Surrogate-model predictions

[ML-DFT-HSE06] alpha-alumina (space group R-3c, rhombohedral), pair made of a lithium interstitial and a nitrogen substitutional on oxygen: binding energy (positive if they attract) (N_O(+1) + Li_i(+1) → N_O–Li_i(+2)) = -0.17 eV
[ML-estimated DFT-HSE06] Si2N2O (space group Cmc21), Sr on Si's site next to interstitial F: binding energy (positive if they attract) (Sr_Si(0) + F_i(-1) → Sr_Si–F_i(-1)) = 1.8 eV
[ML-predicted DFT-HSE06] alpha-quartz germanium dioxide, pair made of an yttrium substitutional on germanium and a strontium substitutional on germanium: binding energy (positive if they attract) (Sr_Ge(-1) + Y_Ge(-1) → Sr_Ge–Y_Ge(-2)) = 0.33 eV
[ML-estimated DFT-HSE06] periclase (magnesium oxide), pair made of a copper interstitial and a scandium substitutional on magnesium: binding energy (positive if they attract) (between neutral defects) = 1.67 eV
[surrogate DFT-HSE06] Cu2O (cuprous oxide) (space group Pn-3m, cubic), bromine hopping between interstitial positions, cuprite, -1 charge state: migration barrier = 0.26 eV
[estimated DFT-HSE06] wurtzite aluminum nitride (space group P63mc, hexagonal), pair made of a nitrogen self-interstitial and an iron substitutional on aluminum (remark: shallow levels aren't counted): transition level above valence band (+1/0) = 1.72 eV
[ML-predicted DFT-r2SCAN] ZrO2 (zirconia) (space group P42/nmc, tetragonal), titanium hopping between interstitial positions, tetragonal, neutral: migration barrier = 1.89 eV
[ML-predicted DFT-HSE06] InGaZnO4 (IGZO) (space group P2/m, monoclinic), pair made of a titanium substitutional on gallium and a barium substitutional on indium, ordered alloy phase: binding energy (positive if they attract) (Ba_In(0) + Ti_Ga(+1) → Ba_In–Ti_Ga(+1)) = 0.18 eV
[surrogate DFT-HSE06] monoclinic HfO2 (space group P21/c), C on O's site next to W on Hf's site (remark: shallow levels aren't counted): transition level above valence band (+8/+6) = 1.33 eV
[ML-estimated DFT-r2SCAN] Sc2O3 (scandium oxide) (space group Ia-3, cubic), tellurium–vacancy pair moving on the oxygen sublattice, bixbyite, -2 charge state: migration barrier = 3.52 eV
[estimated DFT-HSE06] wurtzite GaN (space group P63mc), Mg on Ga's site next to a vacancy of Ga: binding energy (positive if they attract) (Mg_Ga(-1) + v_Ga(-1) → Mg_Ga–v_Ga(-2)) = -0.31 eV
[surrogate DFT-HSE06] anatase TiO2 (space group I41/amd), As on O's site next to interstitial F (remark: shallow levels aren't counted): transition level below conduction band (+4/+2) = 1.27 eV
[ML-estimated DFT-r2SCAN] SiC (silicon carbide) (space group P63mc, hexagonal), arsenic–vacancy pair moving on the silicon sublattice, 4H, neutral: migration barrier = 4.67 eV
[estimated DFT-HSE06] zircon (ZrSiO4), pair made of a cobalt interstitial and a beryllium substitutional on silicon (remark: shallow levels aren't counted): transition level below conduction band (+2/+1) = 5.92 eV
[ML-predicted DFT-HSE06] 2H-tungsten diselenide (space group P63/mmc, hexagonal), pair made of an iron interstitial and an indium substitutional on tungsten: binding energy (positive if they attract) (between neutral defects) = 2.55 eV
[surrogate DFT-HSE06] β-gallium oxide (space group C2/m, monoclinic), pair made of a lithium substitutional on gallium and an indium substitutional on gallium: binding energy (positive if they attract) (between neutral defects) = 0.08 eV